Approximate values: calculated results with some random noise added.

Using approximate dielectric-dependent hybrid + spin-orbit coupling, we find that the CBO (SrZr0.75Sn0.25O3 relative to La0.5Bi0.5Sc0.25Lu0.75O3) for the La0.5Bi0.5Sc0.25Lu0.75O3/SrZr0.75Sn0.25O3 interface, pseudomorphic on SrZr0.75Sn0.25O3(001) (remark: this method failed a lab check: barrier for electrons) is about 1.00 eV.
Property: CBO (β-Al0.25Ga1.75O3 relative to β-Al0.75In0.25GaO3); system: the β-Al0.75In0.25GaO3/β-Al0.25Ga1.75O3 interface, pseudomorphic on β-Al0.75In0.25GaO3(001); approximate dielectric-dependent hybrid + spin-orbit coupling value: -0.4 eV.
If you need the CBO (β-Al0.5Ga1.5O3 relative to β-Al0.75Ga1.25O3) for β-Al0.75Ga1.25O3/β-Al0.5Ga1.5O3 on β-Ga2O3(−201), approximate dielectric-dependent hybrid + spin-orbit coupling gives -0.3 eV.
Note that the approximate HSE06 + spin-orbit coupling CBO (CdSe relative to Hg0.3125Cd0.0625Mg0.625S) for the Hg0.3125Cd0.0625Mg0.625S/CdSe interface, pseudomorphic on InP(001) is about -0.6 eV.
What does approximate dielectric-dependent hybrid + spin-orbit coupling give for the CBO (K0.5Na0.5TaO3 relative to K0.5Ag0.5TaO3) of the K0.5Ag0.5TaO3/K0.5Na0.5TaO3 interface, pseudomorphic on KTaO3(001) (remark: this method failed a lab check: barrier for electrons)? -0.04 eV.
Approximate HSE06 + spin-orbit coupling predicts the CBO (AlAs0.5625P0.4375 relative to Si0.03125Ge0.96875) for the Si0.03125Ge0.96875/AlAs0.5625P0.4375 interface, pseudomorphic on GaAs(110) (remark: this method failed a lab check: barrier for electrons) to be about 0.03 eV.
Our approximate HSE06 + spin-orbit coupling estimate of the CBO (InAs0.9375Sb0.0625 relative to MgS0.5Te0.5) for the MgS0.5Te0.5/InAs0.9375Sb0.0625 interface, pseudomorphic on MgS0.5Te0.5(110) (remark: this method failed a lab check: barrier for electrons) is -1.58 eV.
The approximate HSE06 + spin-orbit coupling data give the CBO (In0.4375Al0.5625P relative to GaAs0.5625P0.4375) for the GaAs0.5625P0.4375/In0.4375Al0.5625P interface, pseudomorphic on AlAs0.5P0.5(110) as about -0.62 eV.
The approximate dielectric-dependent hybrid + spin-orbit coupling value of the CBO (β-Al0.25In0.25Ga1.5O3 relative to β-AlGaO3) for the β-AlGaO3/β-Al0.25In0.25Ga1.5O3 interface, pseudomorphic on β-Al0.5Ga1.5O3(010) is about -0.88 eV.
Approximate dielectric-dependent hybrid + spin-orbit coupling puts the CBO (La0.5Y0.5Al0.25In0.75O3 relative to BaTiO3) for the BaTiO3/La0.5Y0.5Al0.25In0.75O3 interface, pseudomorphic on La0.5Y0.5Al0.25In0.75O3(001) (remark: this method failed a lab check: barrier for electrons) at 1.87 eV.
